| compound | symmetry | case | functional | remark | (0/1-) level relative to the valence band maximum [eV] |
|---|---|---|---|---|---|
| AgGaO<sub>2</sub> | R-3m | C<sub>O</sub> center | ML-r2SCAN with HSE06 band edges | further charges may be stable | 1.7 |
| ZnSiO<sub>3</sub> | C2/c | N<sub>O</sub> center | ML-hybrid DFT (HSE06) | further charges may be stable | 2.1 |
| CuGaGeS4 | I-4 | Ga on Ge's site | ML-hybrid DFT (HSE06) | further charges may be stable | 0.4 |
| Sr<sub>2</sub>ZnBiP | P2<sub>1</sub>/m | Pb<sub>Bi</sub> center | ML-hybrid DFT (HSE06) | further charges may be stable | 0.0 |
| HfO<sub>2</sub> | P2<sub>1</sub>/c | F<sub>O</sub> center | ML-DD-RSH-CAM | further charges may be stable | 6.6 |
| In<sub>2</sub>Ti<sub>2</sub>O<sub>7</sub> | C2/m | Ni<sub>In</sub> center | ML-DD-RSH-CAM | further charges may be stable | 1.9 |
| Hg2Ga2S5 | C2 | Ga on Hg's site | ML-r2SCAN+rVV10 with HSE06 band edges | further charges may be stable | 2.1 |
| C<sub>11</sub>H<sub>15</sub>NO<sub>3</sub> | P-1 | Sn<sub>N</sub> center | ML-hybrid DFT (HSE06) | further charges may be stable | 3.1 |
| InAl<sub>3</sub>P<sub>4</sub> | P-43m | Mg<sub>In</sub> center | ML-hybrid DFT (HSE06) | further charges may be stable | 0.1 |
| VRuAs | F-43m | Sn<sub>As</sub> center | ML-r2SCAN with HSE06 band edges | further charges may be stable | 0.0 |
| HgIn4As4Se | R3m | N on Se's site | ML-hybrid DFT (HSE06) | further charges may be stable | 0.0 |
| ZnHf<sub>2</sub>O<sub>5</sub> | Cmcm | Nb<sub>Hf</sub> center | ML-hybrid DFT (HSE06) | further charges may be stable | 4.7 |
| W<sub>2</sub>SeS<sub>3</sub> | Pm | Se<sub>W</sub> center | ML-r2SCAN+rVV10 with HSE06 band edges | further charges may be stable | 0.7 |
| walstromite (BaCa<sub>2</sub>Si<sub>3</sub>O<sub>9</sub>) | - | K<sub>Ba</sub> center | ML-DD-RSH-CAM | further charges may be stable | 2.5 |
| Ca<sub>2</sub>SiO<sub>4</sub> | P2<sub>1</sub>/c | vanadium on the silicon site | ML-r2SCAN with HSE06 band edges | further charges may be stable | 4.9 |
| BaSiF<sub>6</sub> | R-3m | F<sub>i</sub> center | ML-r2SCAN with HSE06 band edges | further charges may be stable | 3.3 |
| Mg<sub>2</sub>GeO<sub>4</sub> | Pnma | N<sub>O</sub> center | ML-hybrid DFT (HSE06) | further charges may be stable | 2.6 |
| ScSb<sub>3</sub>Te<sub>6</sub> | R-3m | Ge<sub>Sb</sub> center | ML-r2SCAN+rVV10 with HSE06 band edges | further charges may be stable | 0.0 |
| Bi<sub>2</sub>MgTe<sub>4</sub> | R-3m | Te<sub>Mg</sub> center | ML-r2SCAN+rVV10 with HSE06 band edges | further charges may be stable | 0.9 |
| SnS<sub>2</sub> | P4<sub>2</sub>/mnm | Al<sub>Sn</sub> center | ML-DD-RSH-CAM | further charges may be stable | 0.5 |
| CaYInBr<sub>6</sub> | P-31c | H<sub>i</sub> center | ML-r2SCAN+rVV10 with HSE06 band edges | further charges may be stable | 1.2 |
| P<sub>4</sub>S<sub>10</sub> | P-1 | O<sub>P</sub> center | ML-hybrid DFT (HSE06) | further charges may be stable | 1.5 |
| BaAl<sub>2</sub>In<sub>3</sub>NiTe<sub>2</sub>P<sub>4</sub> | P-4m2 | V<sub>Ni</sub> center | ML-r2SCAN+rVV10 with HSE06 band edges | further charges may be stable | 0.4 |
| HfZrO<sub>4</sub> | Cmmm | Hf<sub>i</sub> center | ML-r2SCAN with HSE06 band edges | further charges may be stable | 4.8 |